Estimated by a model fitted to DFT

{"formula": "BAs", "sg": "F-43m", "case": "titanium hopping via vacancies, zinc-blende, on B's site, paired with a vacancy of B, charge -1", "xc": "ML-r2SCAN", "migration barrier [eV]": 3.67}